Surrogate-model predictions

Au(100)/RbTmO₂(0001) by estimated r²SCAN+rVV10 (remark: this method failed a lab check: work of separation) → work of separation 0.54 J/m2
ZrTe₃(001)/monoclinic HfO₂(111) by estimated r²SCAN+rVV10 (remark: this method failed a lab check: work of separation) → work of separation 0.44 J/m2
CuZn(110)/Y₂Si₂O₇(111) (thortveitite type) interface by estimated r²SCAN+rVV10 (remark: this method failed a lab check: a work of adhesion's change between two substrates) → work of separation 0.76 J/m2
Ti₂O₃(0001)/TiRe(111) by estimated r²SCAN+rVV10 → work of separation 3.05 J/m2